# Predictions of a model fitted to DFT for real and hypothetical materials (not calculations)

With ML-r2SCAN+rVV10, we obtain for CuAu(101) on ZrN(001) (remark: this method failed a lab check) a work of separation W_sep of 2.3 J/m^2.
With ML-r2SCAN+rVV10, we obtain for Ni(001) on IrO2(101) (remark: this method failed a lab check) a work of separation W_sep of 3.4 J/m^2.
Calculations on Pd(001) on Mg2SiO4(100) with ML-r2SCAN+rVV10 (remark: this method failed a lab check) yield a work of separation W_sep of 1.1 J/m^2.
Calculations on Fe(110) on KCl(001) with ML-r2SCAN+rVV10 (remark: this method failed a lab check) yield a work of separation W_sep of 0.4 J/m^2.
With ML-r2SCAN+rVV10, we obtain for Zr(0001) on Ni2B(101) (remark: this method failed a lab check) a work of separation W_sep of 4.8 J/m^2.
Calculations on Ta(110) on N-terminated Ta2N(−12−11) with ML-r2SCAN+rVV10 (remark: this method failed a lab check) yield a work of separation W_sep of 4.5 J/m^2.
Calculations on Os(0001) on zinc blende-type SiC(110) with ML-r2SCAN+rVV10 (remark: this method failed a lab check) yield a work of separation W_sep of 4.0 J/m^2.
Calculations on La(001) on YVO4(100) (zircon structure) with ML-r2SCAN+rVV10 (remark: this method failed a lab check) yield a work of separation W_sep of 1.7 J/m^2.
Calculations on Ce(001) on AlPO4(10−12) with ML-r2SCAN+rVV10 (remark: this method failed a lab check) yield a work of separation W_sep of 1.3 J/m^2.
Calculations on Y(0001) on MoSi2(001) with ML-r2SCAN+rVV10 (remark: this method failed a lab check) yield a work of separation W_sep of 3.6 J/m^2.
With ML-r2SCAN+rVV10, we obtain for Ni(111) on B-terminated Ta2B(001) (remark: this method failed a lab check) a work of separation W_sep of 4.9 J/m^2.
Calculations on Tl(0001) on W-terminated WC(0001) with ML-r2SCAN+rVV10 (remark: this method failed a lab check) yield a work of separation W_sep of 2.1 J/m^2.
Calculations on Al(001) on PbO(001) with ML-r2SCAN+rVV10 (remark: this method failed a lab check) yield a work of separation W_sep of 0.4 J/m^2.
Calculations on In(101) on NiSi(011) (MnP structure) with ML-r2SCAN+rVV10 (remark: this method failed a lab check) yield a work of separation W_sep of 1.7 J/m^2.
With ML-r2SCAN+rVV10, we obtain for Rh(111) on Ni2Si(101) (remark: this method failed a lab check) a work of separation W_sep of 4.5 J/m^2.
Calculations on TiAl(101) on Sc-ended ScB2(0001) (aluminium diboride structure) with ML-r2SCAN+rVV10 (remark: this method failed a lab check) yield a work of separation W_sep of 3.1 J/m^2.
With ML-r2SCAN+rVV10, we obtain for CuAu(101) on TaSi2(0001) (C40 structure) (remark: this method failed a lab check) a work of separation W_sep of 3.0 J/m^2.
Calculations on Tl(0001) on RuO2(110) with ML-r2SCAN+rVV10 (remark: this method failed a lab check) yield a work of separation W_sep of 1.5 J/m^2.
With ML-r2SCAN+rVV10, we obtain for Sb(0001) on YF3(010) (remark: this method failed a lab check) a work of separation W_sep of 0.2 J/m^2.
With ML-r2SCAN+rVV10, we obtain for W(110) on MoSi2(001) (remark: this method failed a lab check) a work of separation W_sep of 4.9 J/m^2.
With ML-r2SCAN+rVV10, we obtain for Pt(111) on Sc2O3(110) (remark: this method failed a lab check) a work of separation W_sep of 1.4 J/m^2.
With ML-r2SCAN+rVV10, we obtain for NiAl(110) on Li2O(110) (remark: this method failed a lab check) a work of separation W_sep of 1.2 J/m^2.
Calculations on Al(001) on YF3(010) with ML-r2SCAN+rVV10 (remark: this method failed a lab check) yield a work of separation W_sep of 0.2 J/m^2.
With ML-r2SCAN+rVV10, we obtain for Cu(111) on YVO4(100) (remark: this method failed a lab check) a work of separation W_sep of 0.7 J/m^2.
With ML-r2SCAN+rVV10, we obtain for Cu(111) on BAs(110) (remark: this method failed a lab check) a work of separation W_sep of 2.1 J/m^2.
Calculations on CuPd(110) on Al-terminated Ti3AlC2(0001) with ML-r2SCAN+rVV10 (remark: this method failed a lab check) yield a work of separation W_sep of 3.9 J/m^2.
Calculations on Tl(0001) on TaC(001) with ML-r2SCAN+rVV10 (remark: this method failed a lab check) yield a work of separation W_sep of 1.0 J/m^2.
Calculations on Ir(111) on TaN-terminated Ta2N(10−11) with ML-r2SCAN+rVV10 (remark: this method failed a lab check) yield a work of separation W_sep of 3.8 J/m^2.
With ML-r2SCAN+rVV10, we obtain for CuZn(110) on OsB2(110) (remark: this method failed a lab check) a work of separation W_sep of 3.1 J/m^2.
With ML-r2SCAN+rVV10, we obtain for Re(0001) on Sn-terminated CaSnO3(010) (remark: this method failed a lab check) a work of separation W_sep of 2.5 J/m^2.
Calculations on Re(0001) on MoB(112) with ML-r2SCAN+rVV10 (remark: this method failed a lab check) yield a work of separation W_sep of 5.1 J/m^2.
Calculations on Bi(0001) on YF3(111) (β-YF3 structure) with ML-r2SCAN+rVV10 (remark: this method failed a lab check) yield a work of separation W_sep of 0.3 J/m^2.